A fitted model's guesses for possibly hypothetical materials

Task: estimate the ML-r²SCAN result for Nb4Ir5Al (P4/mmm).
Answer: interband ε2 (0.5 eV) 52

Task: estimate the ML-r²SCAN result for WCa (P4/nmm).
Answer: interband ε2 (0.5 eV) 31.3